According to ML-r²SCAN, BeTc$_{4}$RuGe$_{2}$ (space group I4/mcm) has a formation energy of -0.11 eV per atom.
According to ML-r²SCAN+rVV10, Ta$_{2}$OsO$_{7}$ (space group Cm) has a formation energy of -2.43 eV per atom.